monolayer PdS2 on Zn(0001) / ML-r²SCAN+rVV10 / unrelaxed work of separation: 0.48 J/m²
Os(10-10) contact to ML HfS2 / ML-r²SCAN+rVV10 / unrelaxed work of separation: 1.88 J/m²
TiTe2 contact to ML TiS3 / ML-r²SCAN+rVV10 / unrelaxed work of separation: 0.29 J/m²
Cu(111) contact to ML TiS3 / ML-r²SCAN+rVV10 / unrelaxed work of separation: 1.35 J/m²
monolayer BiOI on Ir(111) / ML-r²SCAN+rVV10 / unrelaxed work of separation: 0.59 J/m²
monolayer MoSSe (Se side down) on TaN(110) / ML-r²SCAN+rVV10 / unrelaxed work of separation: 1.36 J/m²
Ag(100) contact to ML BiOI / ML-r²SCAN+rVV10 / unrelaxed work of separation: 0.50 J/m²
Y(0001) contact to ML WSe2 / ML-r²SCAN+rVV10 / unrelaxed work of separation: 1.82 J/m²